Properties predicted by machine learning for possibly hypothetical materials:

Within ML-r2SCAN meta-GGA, the (100) surface of FeGa2O4 (Fd-3m) is found to have a DFT-r2SCAN adsorption energy of atomic hydrogen of -0.42 eV.
Pm-3m TaIr3(100) on Pm-3n Nb3Au(100) was studied in ML-r2SCAN+rVV10 (remark: this method failed a lab check), where its interfacial work of separation equals 5.72 J/m².
Within ML-r2SCAN+rVV10 with HSE06 band edges, CdO(100) [Fm-3m]/PtO2(110) [Pnnm] is found to have a valence band offset Ev(CdO) − Ev(PtO2) of -0.17 eV.
Within ML-r2SCAN meta-GGA, La2Ir4ZnGa3 (P-4m2) is found to have a shear modulus of 37.7 GPa.
Li9V5Si2O16 (P-1) was studied in ML-r2SCAN and HSE06, where its electronic dielectric constant equals 3.69.
Ag(001)/B-type pentoxide-type Nb2O5(111) was studied in ML-r2SCAN+rVV10 (remark: this method failed a lab check), where its interfacial work of separation equals 0.71 J/m².
Within ML-r2SCAN meta-GGA, Zr2O(AsO4)2 (C2/m) (remark: without LO-TO splitting) is found to have a highest-frequency Γ mode without LO–TO splitting of 997 1/cm.
a (001)-oriented Al2GeTe surface (I-42d) (from the bulk band edges) was studied in ML-r2SCAN meta-GGA, where its ionisation energy equals 5.21 eV.
Within ML-r2SCAN meta-GGA, the amorphous SiO2/HfO2 interface modified by an oxide layer of 75 at.% Rb and 25 at.% Ce on a cation basis (remark: a learned potential made the glass; this method failed a lab check; the HfO2 is largely crystalline) is found to have a Vth change of -1.559 V.
La3FeGa3Ge2 (P4mm) was studied in ML-r2SCAN meta-GGA, where its plasma energy equals 1.69 eV.
Within ML-HSE06 + SOC, AlxGa1−xAs (x = 0.0625)/Al0.375Ga0.625As0.75Sb0.25 on a (001) InP substrate (remark: this method failed a lab check) is found to have a valence band offset Ev(Al0.0625Ga0.9375As) − Ev(Al0.375Ga0.625As0.75Sb0.25) of 0.02 eV.
Within ML-r2SCAN+U, Sr7Cu8FeO16 (Fmm2) is found to have a shear modulus of 55 GPa.